A fitted model's guesses.

ML-r2SCAN+rVV10 run on a-As19Se63Si18 (remark: a learned potential made the glass) finished: density (d) = 3.7 g/cm³
ML-r2SCAN+rVV10 run on a-Ti0.67Pb0.33O1.67 (remark: a learned potential made the glass) finished: density (d) = 5.7 g/cm³
ML-r2SCAN+rVV10 run on a-Al0.41Sr0.34Hf0.2Nb0.05O1.48 (remark: a learned potential made the glass) finished: density (d) = 5.0 g/cm³
ML-r2SCAN+rVV10 run on a-Zn0.38Si0.3Sn0.18Ge0.14O1.62 (remark: a learned potential made the glass) finished: density (d) = 4.5 g/cm³
ML-r2SCAN+rVV10 run on a-B0.55Al0.21Si0.18Ge0.06O1.62 (remark: a learned potential made the glass) finished: density (d) = 2.2 g/cm³
ML-r2SCAN+rVV10 run on a-Ge18Se42Te40 (remark: a learned potential made the glass) finished: density (d) = 4.9 g/cm³
ML-r2SCAN+rVV10 run on a-In8Se11Te81 (remark: a learned potential made the glass) finished: density (d) = 5.7 g/cm³
ML-DFT-r2SCAN run on a-B37Si6Ta16W41 (remark: a learned potential made the glass) finished: density (d) = 14.7 g/cm³
ML-DFT-r2SCAN run on amorphous Co62P23Nb8C7 (remark: a learned potential made the glass) finished: density (d) = 7.7 g/cm³
ML-r2SCAN+rVV10 run on a-Hf0.81Ta0.19O2.095 (remark: a learned potential made the glass) finished: density (d) = 9.2 g/cm³
ML-r2SCAN+rVV10 run on a-Mg0.93Ga0.07O1.035 (remark: a learned potential made the glass) finished: density (d) = 3.1 g/cm³
ML-r2SCAN+rVV10 run on a-Ta0.68Ba0.16Si0.16O2.18 (remark: a learned potential made the glass) finished: density (d) = 6.5 g/cm³
ML-r2SCAN+rVV10 run on a-Ge14S19Te67 (remark: a learned potential made the glass) finished: density (d) = 5.0 g/cm³
ML-r2SCAN+rVV10 run on amorphous Zr45Ga26Al16Ti13 oxide (remark: a learned potential made the glass) finished: density (d) = 4.9 g/cm³
ML-r2SCAN+rVV10 run on a-Ge18S31Se51 (remark: a learned potential made the glass) finished: density (d) = 3.5 g/cm³
ML-DFT-r2SCAN run on B11Co66P14W9 metallic glass (remark: a learned potential made the glass) finished: density (d) = 9.5 g/cm³
ML-DFT-r2SCAN run on amorphous Sr65Fe19Pd16 (remark: a learned potential made the glass) finished: density (d) = 3.9 g/cm³
ML-r2SCAN+rVV10 run on amorphous Ge62P38 oxynitride with 48% N (remark: a learned potential made the glass) finished: density (d) = 3.8 g/cm³
ML-r2SCAN+rVV10 run on a-Al0.59Ta0.26Mg0.15O1.685 (remark: a learned potential made the glass) finished: density (d) = 5.0 g/cm³
ML-r2SCAN+rVV10 run on a-Ag71Sb9Te20 (remark: a learned potential made the glass) finished: density (d) = 8.3 g/cm³
ML-r2SCAN+rVV10 run on amorphous Zn72Hf19Si9 oxynitride with 32% N (remark: a learned potential made the glass) finished: density (d) = 6.3 g/cm³
ML-r2SCAN+rVV10 run on a-Ti0.68Te0.32O2 (remark: a learned potential made the glass) finished: density (d) = 4.5 g/cm³
ML-r2SCAN+rVV10 run on a-Ga21Ge10Te57Zr12 (remark: a learned potential made the glass) finished: density (d) = 5.4 g/cm³
ML-DFT-r2SCAN run on B14C6Fe80 metallic glass (remark: a learned potential made the glass) finished: density (d) = 7.4 g/cm³